Rough figures, taken from calculations and perturbed at random.

The value we adopt for the approximate r2SCAN segregation energy at the most favorable site of Tl in Ru at 450 K is about -1.2 eV.
System: Ga in Au at 650 K; functional: approximate r2SCAN; segregation energy at the most favorable site: -0.23 eV.
Q: What is the approximate r2SCAN segregation energy at the most favorable site for Ir in the Ru matrix (T = 900 K)? A: -0.40 eV.
Turning to Re in the Pd matrix (T = 450 K), the approximate r2SCAN segregation energy at the most favorable site amounts to -0.81 eV.
For the segregation energy at the most favorable site for Li in the Rh matrix (T = 900 K), the approximate r2SCAN value is about -0.13 eV.
